# Output of a DFT surrogate for real and hypothetical materials (not simulated directly)

| Crystal | Functional | Remark | Conduction band discontinuity ΔEc (positive if higher in the second layer) [eV] |
|---|---|---|---|
| KSb0.5Ta0.5O3/KNbO3 heterojunction on KTaO3(001) | an ML model of a dielectric-dependent hybrid + SOC | this method failed a lab check | -1.62 |
| PbTi0.5Zr0.5O3/Na0.5K0.5TaO3 heterojunction on PbTiO3(001) | an ML model of a dielectric-dependent hybrid + SOC | this method failed a lab check | -0.31 |
| PbZrO3/Ca0.5Ba0.5HfO3 heterojunction on SrTiO3(001) | an ML model of a dielectric-dependent hybrid + SOC | this method failed a lab check | 1.54 |
| KNb0.75Ta0.25O3/SrHf0.75Zr0.25O3 heterojunction on LuScO3(001) | an ML model of a dielectric-dependent hybrid + SOC | this method failed a lab check | 2.83 |
| PbZr0.5Ti0.5O3/LaScO3 on KTa0.25Nb0.75O3(001) | an ML model of a dielectric-dependent hybrid + SOC | this method failed a lab check | 2.13 |
| NaNbO3/Y0.5La0.5ScO3 heterojunction on NaNbO3(001) | an ML model of a dielectric-dependent hybrid + SOC | this method failed a lab check | 3.10 |
| SrHfO3/KTaO3 heterojunction on SrTiO3(001) | an ML model of a dielectric-dependent hybrid + SOC | this method failed a lab check | -2.43 |
| BaZrO3/BiGa0.75In0.25O3 on Ba0.5Pb0.5TiO3(001) | an ML model of a dielectric-dependent hybrid + SOC | this method failed a lab check | -0.67 |
| Y0.5La0.5InO3/SrHfO3 heterojunction on SrTiO3(001) | an ML model of a dielectric-dependent hybrid + SOC | this method failed a lab check | 0.75 |
| PbSn0.25Hf0.75O3/KTaO3 heterojunction on BaSnO3(001) | an ML model of a dielectric-dependent hybrid + SOC | this method failed a lab check | -0.54 |
| β-Ga2O3/β-Ga1.5In0.5O3 heterojunction on β-Al1.5Ga0.5O3(−201) | an ML model of a dielectric-dependent hybrid + SOC | this method failed a lab check | -0.31 |
| SrZrO3/BaTi0.75Ge0.25O3 on SrZrO3(001) | an ML model of a dielectric-dependent hybrid + SOC | this method failed a lab check | -1.95 |
| LaScO3/La0.5Y0.5Al0.5Sc0.5O3 heterojunction on AgNbO3(001) | an ML model of a dielectric-dependent hybrid + SOC | this method failed a lab check | 0.27 |
| Ba0.5Sr0.5HfO3/LaAl0.5Y0.5O3 on BaTiO3(001) | an ML model of a dielectric-dependent hybrid + SOC | this method failed a lab check | 1.18 |
| β-Ga1.75In0.25O3/β-Ga1.25Al0.75O3 heterojunction on β-AlIn0.5Ga0.5O3(−201) | an ML model of a dielectric-dependent hybrid + SOC | this method failed a lab check | 0.55 |
| LaScO3/PbTi0.75Hf0.25O3 heterojunction on La0.5Bi0.5Al0.75Sc0.25O3(001) | an ML model of a dielectric-dependent hybrid + SOC | this method failed a lab check | -2.74 |
| Ag0.5K0.5TaO3/K0.5Ag0.5Nb0.75Sb0.25O3 heterojunction on AgTaO3(001) | an ML model of a dielectric-dependent hybrid + SOC | this method failed a lab check | -0.67 |
| PbTiO3/KNbO3 on SrZr0.5Ti0.5O3(001) | an ML model of a dielectric-dependent hybrid + SOC | this method failed a lab check | -0.38 |
| SrZrO3/SrSnO3 on GdScO3(001) | an ML model of a dielectric-dependent hybrid + SOC | this method failed a lab check | -1.64 |
| Ag0.5K0.5NbO3/NaSbO3 heterojunction on Sr0.5Pb0.5TiO3(001) | an ML model of a dielectric-dependent hybrid + SOC | this method failed a lab check | -0.55 |
| LaSc0.25Ga0.75O3/Sr0.5Ca0.5Sn0.25Ti0.75O3 heterojunction on K0.5Ag0.5TaO3(001) | an ML model of a dielectric-dependent hybrid + SOC | this method failed a lab check | -2.58 |
| KTaO3/NaSb0.25Nb0.75O3 heterojunction on LaGa0.5Sc0.5O3(001) | an ML model of a dielectric-dependent hybrid + SOC | this method failed a lab check | -0.26 |
| β-In0.25Al0.75GaO3/β-Ga0.5Al1.5O3 heterojunction on β-Al1.5Ga0.5O3(010) | an ML model of a dielectric-dependent hybrid + SOC | this method failed a lab check | 1.13 |
| β-Ga1.25Al0.75O3/β-AlGaO3 heterojunction on β-In0.25Ga1.75O3(−201) | an ML model of a dielectric-dependent hybrid + SOC | this method failed a lab check | 0.25 |